These calculated values have been blurred a little, so none is exact

Interstitially diffusing K [+1] in AlN (wurtzite) was studied in approximate r2SCAN (remark: r2SCAN's barrier changed by +0.34 eV from the smaller supercell to the larger, so it may not be converged in the cell's size), where its migration barrier (within the (0 0 1) plane) equals 0.47 eV.